{"formula": "Li5AgSb2", "sg": "#115", "xc": "ML-DFT (r2SCAN)", "effective mass of holes [mₑ]": 0.298}
{"formula": "La5Pb3As", "sg": "#193", "xc": "ML-DFT (r2SCAN)", "estimated E_g [eV]": 0.00}
{"formula": "Ti6Pd5Cu", "sg": "Pm-3m", "xc": "ML-DFT (r2SCAN)", "bulk modulus B_0 [GPa]": 157}
{"formula": "Sr3InP3", "sg": "#64", "case": "(100) surface, from the bulk band edges", "xc": "ML-r2SCAN+rVV10", "ionisation energy [eV]": 3.66}